All results below come from a machine-learned surrogate that estimates what the named method would give; none is a calculation or measurement. Some random noise has been added.

Result for the Sc_i defect at the interface of LaC2 on Si(001) (remark: an idealized interface), ML-estimated r2SCAN level, dopant segregation energy: -0.7 eV.
ML-estimated r2SCAN predicts the bulk-to-interface segregation energy for substitutional Se at the interface of VSi2 (CrSi2 type) on SiGe(001) (remark: an idealized interface) to be -2.18 eV.
Method: ML-estimated r2SCAN+rVV10; property: relaxed work of separation (impurity left on the energetically preferred surface); structure: the Bi(0001)/V-ended VB2(0001) (aluminium diboride structure) stack with 13.8 atoms of B per square nanometre between the layers (remark: this method has passed no lab check, and failed one on pairs that react); value: 0.88 J/m².
[ML-estimated r2SCAN] The dopant segregation energy for the Nb interstitial at the junction of Mo3Si and Ge(110) (remark: an idealized interface) is -3.0 eV.
Method: ML-estimated HSE06; property: pairing energy (isolated neutral defects minus neutral pair, positive if bound); structure: a defect pair in SiGe, ordered as zinc blende (the real alloy is random) with substitutional Pd on the Ge site next to Li occupying one Ge site; value: 0.7 eV.
When Al on the Si sublattice at the SiGe(001) face beneath a layer of amorphous Y2O3 (remark: an idealized interface; a learned potential made the glass) is treated with ML-estimated r2SCAN, the interfacial segregation energy is -0.65 eV.
As for substitutional N on the Ge site placed at the HfSi2-on-Ge(110) interface (remark: an idealized interface), the dopant segregation energy (best interface site relative to the semiconductor interior, negative if the interface is preferred) with ML-estimated r2SCAN comes out at -2.82 eV.
For the work of separation after relaxation for the Rh(111)-on-calcite-type CaCO3(10-14) interface carrying S at a coverage of 0.46 ML (remark: not checked against measurements), the ML-estimated r2SCAN value is 0.2 J/m².
The entry for Pd at an interstitial site at the boundary between Si(110) and a film of V3Sn (remark: an idealized interface) records the ML-estimated r2SCAN segregation energy (minimum dopant energy over interface sites minus its energy within the semiconductor) as -2.0 eV.
Estimated pair binding energy (neutral charge states, negative if unbound) for the Ga vacancy in the first coordination shell of the Y-on-In substitution in In0.5Ga0.5As, with In and Ga in alternate (001) planes (the real alloy is mostly random) (ML-estimated HSE06): about 0.2 eV.
For an extra Hf atom between lattice sites in the interfacial region of ZrSi2/Ge(110) (remark: an idealized interface), we find the ML-estimated r2SCAN segregation energy per atom (most stable interface position minus a position inside the semiconductor) to be -2.5 eV.
When a single S interstitial attached to a vacancy with one Al on neighbouring lattice sites in silicon (remark: all defects neutral) is treated with ML-estimated HSE06, the binding energy of the added interstitial is about 4.6 eV.
